Surrogate-model predictions

Within surrogate r2SCAN, diffusion of C-site Nb via C vacancies in 3C-SiC (q=0) is found to have a migration barrier of 5.57 eV.